Values estimated by a neural network (not simulated directly)

Formula & Symmetry & Method & E$_{f}$ [eV/atom] \\
\hline
ScMnPd2 & Fm-3m & ML-r2SCAN & -0.71 \\
LaAg$_{6}$Al$_{6}$ & Immm & ML-r2SCAN & -0.21 \\
Tc$_{3}$O$_{8}$ & P4/mmm & ML-r2SCAN & -1.44 \\
Cs4FePCl12 & P4/mmm & ML-r2SCAN+U+rVV10 & -1.56 \\